Estimates, from a fitted model

Columns: ML-estimated band gap [electron volts]; ML-estimated formation enthalpy [eV/atom]
Sr3TeSb2Se8 1.2, -1.0
RbZn1.97Co0.03BBr2O3 5.7, -2.0
K2Mn(SO4)2 (space group No. 15) 6.1, -2.0
EuGa0.15HgGe0.85Se4 2.0, -0.9
K2PdS10 1.8, -0.51
EuCu2Se2 (space group No. 62) 1.7, -1.0
Pb0.9Hg0.1Te 0.27, -0.34
Sr3In2O5.99S0.01 3.2, -2.5
Ag2GeZnS4 2.5, -0.49
NaInS0.45Se1.55 2.6, -1.0
V2Fe4Co3P6O29 1.8, -2.2
CoIN 1.8, 0.04
CuSi(PS3)2 2.5, -0.44
Sr4Al2O7 5.6, -3.3
LiTi2HoO6 3.7, -3.4
Sr2MgGe2S6O 3.5, -1.6